* Gd4TeIBr3O3 (#9), at 300 kelvin: ML-r²SCAN isotopically pure lattice thermal conductivity 1.40 W/(m K)